# Surrogate-model predictions for real and hypothetical materials

compound; space group; functional; electron polaron mass [mₑ]
LiBiTe2O8; C2/c; ML-DFT-r2SCAN; 0.99
Ba3Si2Ga6O16; P-1; ML-DFT-r2SCAN; 0.68
LaSc3S6; P2_1/m; ML-DFT-r2SCAN; 1.25
YF3; P21/m; ML-DFT-r2SCAN; 6.4
ZnBAlO4; Imma; ML-DFT-r2SCAN; 0.57
SrCaO2; P-1; ML-DFT-r2SCAN; 1.02
SmSc2O4Cl; P4/mmm; ML-DFT-r2SCAN; 1.74
BaAg2SnSe3S; P1; ML-r²SCAN+rVV10 and r²SCAN; 0.294
C12H20OS4; P-1; ML-DFT-r2SCAN; 7.0
Tl4SnI6; P4/mnc; ML-r²SCAN+rVV10 and r²SCAN; 0.49
InGa6Al5O18; P3; ML-DFT-r2SCAN; 0.44
KAlGe2O6; C2/c; ML-DFT-r2SCAN; 0.57
CsScHgS3; Cmcm; ML-r²SCAN+rVV10 and r²SCAN; 1.13
BaAg2RuSe3S; P1; ML-r²SCAN+rVV10 and r²SCAN; 1.19
Ca5(PO4)3I; P6_3/m; ML-DFT-r2SCAN; 0.92
Pb2B2O5; P1; ML-DFT-r2SCAN; 2.40
BrSb2Mg4; Cm; ML-r²SCAN+rVV10 and r²SCAN; 0.390
La2TaON3; Immm; ML-DFT-r2SCAN; 0.45
Cs2SrAs2O7; C2/c; ML-DFT-r2SCAN; 0.99
LiSnCl3; R3c; ML-r²SCAN+rVV10 and r²SCAN; 3.07
ZnBeSiO4; R3; ML-DFT-r2SCAN; 0.63
K2ZnMo2O8; P-4; ML-DFT-r2SCAN; 14.0
YBiS3; P2_1/m; ML-r²SCAN+rVV10 and r²SCAN; 1.00
SrBiAgTe3; Cmcm; ML-r²SCAN+rVV10 and r²SCAN; 0.315